A fitted model's guesses (not first-principles results).

When paired Sn-on-Mg and Mg-on-Sn antisites in chalcopyrite SnMgP2 (charge: 0) is calculated with ML-r²SCAN, the energy to exchange two nearby atoms is 1.05 eV.

We ran ML-r2SCAN with HSE06's shift on amorphous Hf38Nb35La27 oxide (remark: a learned potential made the glass; this method failed a lab check) and found that its estimated Tauc gap is 4.55 eV.